Surrogate-model predictions

Q: What does ML-predicted HSE06 give for Cd on Ga's site next to interstitial O in beta-Ga2O3 (C2/m)?
A: The complex binding energy (positive means attraction) for Cd_Ga′ + Oᵢ• -> (Cd_Ga-Oᵢ)× is 0.71 eV.

Q: What does ML-predicted HSE06 give for a N–K defect pair (Nᵢ–Kᵢ) in m-HfO₂?
A: The complex binding energy (positive means attraction) for Kᵢ• + Nᵢ′ -> (Kᵢ-Nᵢ)× is 0.61 eV.

Task: estimate the ML-HSE06 result for a H–Re defect pair (Hᵢ–Re_Si) in Si.
Answer: complex binding energy (positive means attraction) for Fermi level in the middle of the gap 1.28 eV

Task: estimate the ML-predicted HSE06 result for a Sc–Sb defect pair (ScAl–SbAl) in alpha-Al₂O₃.
Answer: complex binding energy (positive means attraction) for Sb_Al′′ + Sc_Al× -> (Sb_Al-Sc_Al)′′ 0.74 eV

Q: What does surrogate HSE06 give for a Be–Si defect pair (Beᵢ–Si_N) in GaN?
A: The complex binding energy (positive means attraction) for Si_N• + Beᵢ•• -> (Si_N-Beᵢ)••• is -0.32 eV.

Task: estimate the ML-estimated HSE06 result for a Ti–P defect pair (TiIn–PO) in bixbyite In₂O₃.
Answer: complex binding energy (positive means attraction) for Fermi level at the conduction band minimum 0.65 eV

Task: estimate the estimated HSE06 result for a Na–Bi defect pair (Naᵢ–Bi_C) in 4H-SiC.
Answer: complex binding energy (positive means attraction) for Bi_C′ + Naᵢ• -> (Bi_C-Naᵢ)× 0.93 eV

Task: estimate the surrogate HSE06 result for a Si–Sc defect pair (SiGa–ScIn) in InGaZnO₄ (P2/m) (an ordered alloy).
Answer: complex binding energy (positive means attraction) for neutral defects 0.06 eV

Q: What does ML-estimated HSE06 give for Li on Al's site next to a vacancy of Al in wurtzite AlN (P63mc)?
A: The complex binding energy (positive means attraction) for Li_Al′′ + V_Al′′ -> (Li_Al-V_Al)′′′′ is -1.43 eV.